Estimates, from a fitted model

Columns: ML-estimated longitudinal sound speed [km/s]; ML-estimated formation enthalpy per atom [eV/atom]; ML-estimated volume per atom [Å^3]; ML-estimated shear modulus [GPa]; ML-estimated room-temperature thermal conductivity [W/(m K)]
O<sub>4</sub>C: 3.33, -0.27, 13.61, 6.2, 3.13
K<sub>2</sub>Ga<sub>0.02</sub>Ge<sub>0.98</sub>Se<sub>3</sub>: 2.79, -1.00, 31.3, 8.2, 0.84
Si<sub>2</sub>H<sub>5</sub>OF<sub>2</sub>: 3.50, -1.21, 12.95, 5.5, 2.36
Tb3Mg13S2: 5.2, -0.44, 23.4, 28.3, 22.3
Yb<sub>0.98</sub>La<sub>0.02</sub>: 1.98, -0.04, 41.3, 10.0, 1.43
Cr<sub>2</sub>Ga<sub>3</sub>: 4.84, -0.11, 14.54, 56, 3.11
Eu<sub>2</sub>Mg<sub>4</sub>CrSb<sub>6</sub>: 3.64, -0.66, 27.9, 23.3, 1.26
La<sub>3</sub>As<sub>5</sub>O<sub>12</sub>: 4.47, -2.39, 15.53, 30.8, 2.26
Im-3 Ba0.42Ni4Sb5.1Sn6.9: 4.28, -0.27, 22.5, 43.6, 20.7
FeTa<sub>4</sub>Se<sub>8</sub>: 3.73, -0.86, 20.1, 43.0, 1.96
TlI<sub>3</sub> (thallium(I) triiodide): 1.84, -0.34, 41.3, 5.8, 0.444
SiHg<sub>2</sub>GeAs<sub>4</sub>: 3.95, -0.05, 23.9, 31.8, 1.83
AgTe3.5Rh2Se0.5: 3.66, -0.36, 22.8, 22.8, 3.67
ZrZnSb<sub>2</sub>Pd<sub>2</sub>: 4.38, -0.71, 20.3, 38.1, 2.32
Hf<sub>3</sub>GeC<sub>2</sub>: 5.4, -1.00, 14.50, 125, 28.4
Cr<sub>2</sub>RhC: 6.3, -0.18, 10.74, 107, 15.0
Ni3As11: 5.0, -0.18, 18.04, 52, 18.7
AgCeTe2: 3.21, -1.15, 29.7, 20.5, 0.97
Ca<sub>0.8</sub>Mn<sub>0.2</sub>I<sub>2</sub>: 2.60, -1.64, 39.6, 8.4, 0.92
NdAgSn: 3.91, -0.64, 24.7, 39.1, 2.24
CsSmSnS4: 3.21, -1.47, 29.4, 13.5, 0.88
Y2Al6Cu9Ge3C12: 6.6, -0.05, 12.52, 69, 8.1
Be<sub>0.4</sub>Zn<sub>1.6</sub>Si<sub>0.49</sub>Sn<sub>0.5</sub>Bi<sub>0.01</sub>: 4.87, 0.00, 18.39, 41.5, 9.8
TlBr<sub>3</sub> (thallium tribromide): 1.95, -0.58, 33.8, 5.7, 0.433
Ia-3d Ca<sub>2.99</sub>Mg<sub>0.01</sub>Fe<sub>1.82</sub>Al<sub>0.18</sub>Si<sub>3</sub>O<sub>12</sub>: 8.5, -3.02, 10.92, 89, 7.0
ZnSbTeO: 3.36, -0.82, 22.5, 18.9, 1.96
Ba<sub>6</sub>Be<sub>5</sub>Si<sub>2</sub>As<sub>6</sub>P<sub>4</sub>: 4.61, -0.86, 23.5, 34.2, 1.69
P<sub>4</sub>C: 4.95, 0.15, 18.68, 17.6, 12.9
Mg3Al2Ge3O12: 7.9, -2.75, 9.87, 85, 4.30
Zr<sub>1.12</sub>Co<sub>0.686</sub>Sb<sub>0.9</sub>Ir<sub>0.294</sub>: 5.2, -0.84, 19.11, 77, 8.7